Estimated by a model fitted to DFT

When R-3m CuRhO2(01-12) on P-4m2 HgCdTe2(100) [zincblende (110)] is calculated with ML-estimated r2SCAN+rVV10, the interfacial work of separation is 0.84 J/m^2.